ML estimates for materials that may not exist (not calculations):

Compound & Symmetry & Functional & low-frequency dielectric constant \\
\hline
SrThIrO₅ & P1 & ML-r²SCAN & 22.0 \\
BaNpO₄ & Pbcm & ML-r2SCAN+U and HSE06 & 15.6 \\
Al₄Ti₃O₁₂ & P1̄ & ML-r²SCAN & 26.4 \\
silver(I) selenate (Ag₂SeO₄) & Pnma & ML-r2SCAN+U, with HSE06's ε∞ & 9.6 \\
potassium niobium oxide (KNbO₃) & Cc & ML-r²SCAN & 48.0 \\
Ca₄Ti₂VPbO₁₀ & C2/c & ML-r2SCAN+U and HSE06 & 38.0 \\
CaMg3S4 & I-42m & ML-r2SCAN+rVV10 & 6.52 \\
Gd₂BrO₂F & Ima2 & ML-r2SCANh & 13.1 \\
CsSnP₃ & R3̄m & ML-r2SCANh & 10.1 \\
BiSb(PO₄)₂ & Pm & ML-r2SCAN, with HSE06's ε∞ & 18.9 \\
BeSi₂O₅ & Ccc2 & ML-r²SCAN & 4.26 \\
Li2S3 & Fdd2 & ML-HSEsol & 10.0 \\
Ac₂TiN₃H & Immm & ML-r²SCAN & 78 \\
SrAg₂SnS₄ & I222 & ML-r²SCAN & 13.9 \\
Tl₂Hg₃S₄ & C2/c & ML-r2SCAN+rVV10 and HSE06 & 24.7 \\
Ni₂SiO₅ & P1̄ & ML-r2SCAN+U and HSE06 & 9.7 \\
Ba₂Ti₆O₁₁N₂ & Cm & ML-r2SCANh & 39.8 \\
Hg₃VGa₂Se₂Cl₆ & P1̄ & ML-HSEsol & 8.3 \\
CdBeSe₂ & Cm & ML-r²SCAN & 9.3 \\
NH4NaBeF4 & Pna21 & ML-r²SCAN & 5.39 \\
SrZnGeSe₄ & Ama2 & ML-r2SCAN and r2SCAN+rVV10 & 9.8 \\
ScIn(AsO4)2 & I-4m2 & ML-r²SCAN & 11.8 \\
ordered Cs₀.₇₅Li₀.₂₅InSe₂ & Pmn2₁ & ML-r2SCAN+rVV10 & 9.6 \\
BeAg₂GeTe₂Se₂ & C2 & ML-r2SCAN and r2SCAN+rVV10 & 12.3 \\
silicon monoarsenide (SiAs) & R3m & ML-r²SCAN & 9.6 \\
RbBiAs₃C₄Se₄N & P2₁2₁2 & ML-r²SCAN & 12.6 \\
CuMgTiO₄ & Imma & ML-r2SCAN+U, with HSE06's ε∞ & 42.8 \\
GeS2 & P-1 & ML-r2SCAN and r2SCAN+rVV10 & 6.7 \\
LiGaSn₂Se₆ & Cc & ML-HSEsol & 8.9 \\
CaRaGaTaO6 & F-43m & ML-PBE0 & 36.5 \\
AgScO₂ & Fdd2 & ML-r²SCAN & 15.9 \\
CaMn2SnO6 & R3 & ML-r2SCAN+U and HSE06 & 14.9 \\